According to ML-r2SCAN+rVV10 with HSE06 band edges, MgF2 (101) (rutile type) with a CuZn (110) overlayer has an n-type SBH of 3.25 eV. At the ML-r2SCAN+rVV10 level, a neutral Ni vacancy in BaNiS2 [Cmcm, #63] (nickel chemical potential at its upper limit) shows a formation energy E_f of 1.11 eV. According to ML-r2SCAN with HSE06 band edges, S-site N in BBaBiS4 [C2/m, #12] (under the most favorable growth conditions for the defect) (remark: further charges may be stable) has a midgap formation energy of 2.75 eV. According to ML-r²SCAN, AlPt on amorphous Al2O3 (remark: a learned potential made the glass; this method failed a lab check) has a gate electrode EWF of 4.29 eV. At the ML-r²SCAN level, FeNiPt2(101) [I-4m2, #119] shows a γ_surf of 2.18 J/m2. According to ML-r²SCAN, AgHf2V6 [P-6c2, #188] has a plasma frequency ωp of 1.73 eV. According to ML-r2SCAN+rVV10, melt-quenched amorphous Ge0.03Te0.33Se0.64 (remark: a learned potential made the glass) has a modulus of elasticity of 15.1 GPa. According to ML-r2SCAN+rVV10 with HSE06 band edges, Te2O5 (001) covered by MoP (10-11) (remark: this method failed a lab check) has an n-type SBH of 0.72 eV.